CdMgCaK2O4 (P4, No. 75); ML-DD-r2SCANH with spin-orbit coupling; estimated band gap E_g: 4.84 eV
B12H8Cu2Sb4S3 (P2/c); ML-hybrid DFT (HSE06); estimated band gap E_g: 1.96 eV
Hg2Zn3BeLi6As6 (R-3m, No. 166); ML-hybrid DFT (HSE06); estimated band gap E_g: 0.72 eV
ZrCuS2 (C2/m, No. 12); ML-DD-r2SCANH with spin-orbit coupling; estimated band gap E_g: 0.57 eV
AuAg3S2 (R-3m, No. 166); ML-hybrid DFT (HSE06); estimated band gap E_g: 2.56 eV
Al2TeO6 (P-31m, No. 162); ML-hybrid DFT (HSE06); estimated band gap E_g: 4.29 eV
Ca6N2Te3 (I4/mmm, No. 139); ML-hybrid DFT (HSE06); estimated band gap E_g: 2.08 eV
Se24H26Zn4 (P-1, No. 2); ML-hybrid DFT (HSE06); estimated band gap E_g: 1.99 eV
GaHg2Te3Br (Pc, No. 7); ML-hybrid DFT (HSE06); estimated band gap E_g: 1.63 eV
Zn2Ge3O8 (P4332, No. 212); ML-hybrid DFT (HSE06); estimated band gap E_g: 4.56 eV
TaLiN2 (P42nm, No. 102); ML-hybrid DFT (HSE06); estimated band gap E_g: 1.84 eV
MnCdO3 (R-3); ML-hybrid DFT (HSE06); estimated band gap E_g: 3.08 eV
CuGeB (Cc, No. 9); ML-hybrid DFT (HSE06); estimated band gap E_g: 0.00 eV
CuSiAuS (R3m, No. 160); ML-GW (G0W0 from HSE06); estimated band gap E_g: 1.19 eV
MnScBa2O6 (Fm-3m, No. 225); ML-hybrid DFT (HSE06); estimated band gap E_g: 0.00 eV
BaCu4VO17P4 (P4212, No. 90); ML-hybrid DFT (HSE06); estimated band gap E_g: 3.44 eV
Ni2CuCo10MgO24 (P1, No. 1); ML-GW (G0W0 from r2SCAN); estimated band gap E_g: 0.79 eV
Br2CdSb (P-3, No. 147); ML-HSE06+D3; estimated band gap E_g: 1.43 eV
InLaLu2O6 (R-3, No. 148); ML-hybrid DFT (HSE06); estimated band gap E_g: 5.08 eV
MnZn2O3 (Pnma, No. 62); ML-hybrid DFT (HSE06); estimated band gap E_g: 1.84 eV
B2N2Se (P2); ML-GW (G0W0 from r2SCAN); estimated band gap E_g: 3.18 eV
Ca7(SH)S6Cl (P21/m); ML-HSE06+D3; estimated band gap E_g: 3.51 eV
BiAlSc3 (Cmcm, No. 63); ML-hybrid DFT (HSE06); estimated band gap E_g: 0.00 eV
Bi2RuMnO6 (P1); ML-hybrid DFT (HSE06); estimated band gap E_g: 1.37 eV
AuMoInMn5S12 (Pmn21, No. 31); ML-hybrid DFT (HSE06); estimated band gap E_g: 0.06 eV
Sr2P3Cl (C2/c); ML-hybrid DFT (HSE06); estimated band gap E_g: 1.79 eV
Zr6MgSe4N3 (F-43m, No. 216); ML-hybrid DFT (HSE06); estimated band gap E_g: 0.00 eV
PdSr2BaO5 (Immm, No. 71); ML-hybrid DFT (HSE06); estimated band gap E_g: 0.92 eV
AgCoS2O8 (P21/c, No. 14); ML-hybrid DFT (HSE06); estimated band gap E_g: 1.57 eV
Cs3CuF7 (P4/mbm); ML-hybrid DFT (HSE06); estimated band gap E_g: 1.08 eV
GaCo3Gd3 (Cmcm, No. 63); ML-hybrid DFT (HSE06); estimated band gap E_g: 0.00 eV
SnAl6O11 (C2/m, No. 12); ML-hybrid DFT (HSE06); estimated band gap E_g: 5.23 eV